Estimates for ideal, clean interfaces

SnSb₂Te₄(0001) (R3̄m)/cuprous oxide (111) (Pn3̄m) / estimated r2SCAN+rVV10 / work of separation 0.8 J/m²
technetium(101̄1) (P6₃/mmc)/FeCo(110) (Pm3̄m) / estimated r2SCAN+rVV10 / work of separation 5.1 J/m²